Machine-learning estimates, not calculations

## Al2O3 (R-3c), 0 state of Mn interstitial, corundum
ML-HSE06 results
migration barrier: 2.36 eV

## Ga2O3 (C2/m), interstitial Ge atoms with charge 0, β-phase
ML-predicted r2SCAN results
migration energy: 0.56 eV

## SiC (F-43m), As migration by the vacancy mechanism, 3C, on C's site, paired with a vacancy of C, charge -1
ML-estimated HSE06 results
migration energy: 4.42 eV

## diamond-cubic Ge (Fd-3m), nearest-neighbor pair of substitutional Ti on the Ge sublattice and B at a Ge site
ML-predicted HSE06 results
binding energy of the pair in charge state -1: 0.1 eV

## ZrO2 (P21/c), +3 state of interstitially diffusing Pd, monoclinic
ML-estimated r2SCAN results
kinetic barrier to long-range diffusion: 3.28 eV

## monoclinic HfO2 (P21/c), complex of B on the Hf site and a Ti_Hf substitution
estimated HSE06 results
remark: shallow levels aren't counted
ε(+2/+1) above the valence band maximum: 0.3 eV

## TaC, substitutional Zr on the C sublattice diffusing with a C vacancy, rock-salt
ML-estimated r2SCAN results
activation energy for migration: 4.17 eV

## c-In2O3, Li interstitial beside Li on the In site
ML-predicted HSE06 results
neutral binding energy: 2.66 eV

## crystalline InGaZnO4, with Ga and Zn ordered in rows, Be-on-Ga substitution directly beside the Se-on-O substitution
ML-predicted HSE06 results
binding energy (positive if they attract) (Fermi level at the conduction band's bottom): 0.47 eV

## wurtzite GaN (P63mc), 1NN complex of the F_N substitutional defect with the Ta-on-Ga substitution
ML-estimated HSE06 results
remark: shallow levels aren't counted
location of ε(+4/+2) above the valence band edge: 1.36 eV

## α-quartz SiO2, nearest-neighbor pair of lithium on the silicon site and substitutional fluorine on the oxygen sublattice
ML-HSE06 results
remark: shallow levels aren't counted
transition level for 0/-1 relative to the VBM: 2.52 eV

## anatase (TiO2), interstitial N atom paired with N at a site normally held by O at nearest-neighbour distance
estimated HSE06 results
binding energy (positive if they attract) (N_O(+2) + N_i(+2) → N_O–N_i(+4)): 1.51 eV